Estimates, from a fitted model

Columns: ML-estimated formation enthalpy [eV/atom]; ML-estimated shear modulus μ [GPa]
Sc0.2Zr0.8Ag1.25Sb | -0.53 38.5
Sc5Ge3 | -0.96 67
As4La3 | -1.41 37.5
Au2Se3 | 0.00 13.6
monoclinic Cu2W3O8 (C2/c, no. 15) | -1.74 65
Eu2TiO6 | -3.26 69
H8MgO8Se | -1.26 16.6
CeZn4 | -0.33 33.7
K9Eu3AuSeCl19 | -2.09 8.3
Rb2ReBr6 | -1.23 7.1
HfBr4 (P2/c) | -1.58 6.6
SrAlPO5 | -3.26 58
lead(IV) bromide | -0.56 4.90
CsIn4 | -0.22 14.4
Rb3Ni2Ir3F19 | -2.12 17.1
Ti0.75H0.25N | -1.41 138